Properties predicted by machine learning for materials that may not exist (not first-principles results):

ML-r²SCAN predicts that amorphous Ge24Te68Se8 (remark: a learned potential made the glass) has a low-frequency dielectric constant of 25.1.
ML-r²SCAN gives non-crystalline W61As12Se27 (remark: a learned potential made the glass) a low-frequency dielectric constant of 17.4.
ML-r²SCAN gives amorphous Sb24S29Se47 (remark: a learned potential made the glass) a low-frequency dielectric constant of 16.8.
ML-r²SCAN predicts that amorphous Si oxynitride with 41% N (remark: a learned potential made the glass) has a low-frequency dielectric constant of 5.68.
ML-r²SCAN gives amorphous Te48La37Zr15 oxide (remark: a learned potential made the glass) a low-frequency dielectric constant of 18.5.
ML-r²SCAN predicts that non-crystalline Hf0.37Al0.3Si0.23Zr0.1O1.168N0.454 (remark: a learned potential made the glass) has a low-frequency dielectric constant of 14.3.
ML-r²SCAN gives amorphous Ge45Se33Te22 (remark: a learned potential made the glass) a low-frequency dielectric constant of 22.8.
ML-r²SCAN gives non-crystalline 39.4SiO2·31.1HfO2·25.9ZrO2·3.6Ta2O5 (remark: a learned potential made the glass) a low-frequency dielectric constant of 11.8.
ML-r²SCAN predicts that non-crystalline Al0.43La0.33Hf0.13Si0.11O1.08N0.36 (remark: a learned potential made the glass) has a low-frequency dielectric constant of 16.2.
ML-r²SCAN gives non-crystalline 72.6SiO2·13.4Al2O3·8.3B2O3·5.7Nb2O5 (remark: a learned potential made the glass) a low-frequency dielectric constant of 4.93.
ML-r²SCAN gives non-crystalline 89ZrO2·11PbO (remark: a learned potential made the glass) a low-frequency dielectric constant of 24.3.
ML-r²SCAN gives non-crystalline 41.8La2O3·58.2HfO2 (remark: a learned potential made the glass) a low-frequency dielectric constant of 23.1.
ML-r²SCAN gives non-crystalline Zr0.67Y0.33O0.88N0.637 (remark: a learned potential made the glass) a low-frequency dielectric constant of 25.5.
ML-r²SCAN gives amorphous Ta46Ga42Zr12 oxide (remark: a learned potential made the glass) a low-frequency dielectric constant of 15.0.
ML-r²SCAN gives non-crystalline 57.7SiO2·28.2B2O3·14.1TiO2 (remark: a learned potential made the glass) a low-frequency dielectric constant of 4.32.
ML-r²SCAN gives amorphous Si86La14 oxynitride with 35% N (remark: a learned potential made the glass) a low-frequency dielectric constant of 8.3.